# Predictions of a model fitted to DFT for real and hypothetical materials (not calculations)

LaCd3(CCs2)2F5 in #8; ML-r²SCAN; high-frequency dielectric constant ε∞ (r2SCAN) 3.97
ordered Hg0.5Zn0.5Se in #31; ML-r2SCAN and r2SCAN+rVV10; high-frequency relative permittivity 9.1
La2BeGeO6 in C2; ML-r²SCAN; high-frequency dielectric constant ε∞ (r2SCAN) 3.85
ordered MgRh2Se2.4S1.6 in #148; ML-r²SCAN; high-frequency dielectric constant ε∞ (r2SCAN) 14.3
C3Na4KN7S in #4; ML-r2SCAN and r2SCAN+rVV10; high-frequency relative permittivity 2.74
TlSmMo2O8 in #126; ML-r2SCANh; high-frequency relative permittivity 3.81
BaMg2Ge2O7 in #15; ML-r²SCAN; high-frequency dielectric constant ε∞ (r2SCAN) 2.92
Gd3NiAlO7 in #64; ML-r2SCAN and HSE06; high-frequency relative permittivity 4.10